{"formula": "BaHfxGe1−xO3 (x = 0.75)/BaSnO3 heterojunction on SrTiO3(001)", "xc": "an ML model of a dielectric-dependent hybrid + spin-orbit coupling", "remark": "this method failed a lab check", "conduction band step from BaHf0.75Ge0.25O3 to BaSnO3 [eV]": -2.63}
{"formula": "InxGa1−xAs (x = 0.375)/InxGa1−xAs (x = 0.4375) heterojunction on GaSb(110)", "xc": "ML-HSE06 + spin-orbit coupling", "remark": "this method failed a lab check", "valence band step from In0.4375Ga0.5625As to In0.375Ga0.625As [eV]": 0.03}
{"formula": "cubic ordered Hg0.25Cd0.75S", "sg": "P-43m", "case": "In dopant on a Cd site", "xc": "ML-r2SCAN+rVV10 with HSE06 band edges", "remark": "further charges may be stable", "charge-state transition level (+/0) referenced to the VBM [eV]": 1.64}
{"formula": "monoclinic Sr5CaSe6(131) slab", "sg": "C2/m", "case": "from the bulk band edges", "xc": "ML-HSE06 hybrid DFT", "VBM depth below vacuum [eV]": 5.03}
{"formula": "hexagonal ordered W0.25Mo0.75Se0.5S1.5", "sg": "P-6m2", "xc": "ML-r2SCAN+rVV10", "remark": "without LO-TO splitting", "maximum zone-center phonon frequency (no LO-TO splitting) [cm^-1]": 465}
{"formula": "Ti4CP2", "sg": "Pbam", "case": "neutral Ti vacancy, Ti-rich", "xc": "ML-r2SCAN meta-GGA", "E_form [eV]": 3.17}
{"formula": "NiCo2Se4", "sg": "Fd-3m", "xc": "ML-r2SCAN meta-GGA", "bare plasma frequency ωpl [eV]": 2.45}
{"formula": "rhombohedral LiCuO2", "sg": "R-3m", "xc": "ML-r2SCAN+U", "shear modulus [GPa]": 80}
{"formula": "crystalline Ti3ZrN4/a-ZrO2 gate stack, interfacial oxygen 2 nm⁻²", "xc": "ML-r2SCAN meta-GGA", "remark": "a learned potential made the glass", "rigid work of separation [J m⁻²]": 3.68}
{"formula": "orthorhombic Sc4Co2Sn12Ir2Os(120) slab", "sg": "Pmc21", "xc": "ML-r2SCAN meta-GGA", "ΔE_CO* (r2SCAN) [eV]": -2.19}
{"formula": "Au(001) on LiGaO2(100) (β-NaFeO2 structure)", "xc": "ML-r2SCAN+rVV10", "remark": "this method failed a lab check", "work of separation [J m⁻²]": 1.33}
{"formula": "triclinic Na2Ca2(CO3)3", "sg": "P-1", "xc": "ML-r2SCAN+rVV10", "electron effective mass [m_0]": 0.96}